Rough figures, taken from calculations and perturbed at random

Formula  Symmetry  System  Functional  Remark  Result
monoclinic hafnium oxide  -  Si_Hf–Ba_Hf pair  approximate hybrid DFT (HSE06)  the host may rearrange around Ba_Hf–Si_Hf(+1); a lower state of Ba_Hf–Si_Hf(+1) may be missing; the host may rearrange around Ba_Hf–Si_Hf(0)  transition level ε(0/+) measured from the VBM 0.64 eV
4H-silicon carbide  -  C_i–Al_Si pair  approximate hybrid DFT (HSE06)  -  transition level ε(2-/-) measured from the VBM 3.38 eV
wurtzite aluminum nitride  P6_3mc, #186  V_Al–Ca_Al pair  approximate hybrid DFT (HSE06)  Ca_Al–v_Al can rearrange into a lower defect  transition level ε(3-/2-) measured from the VBM 2.5 eV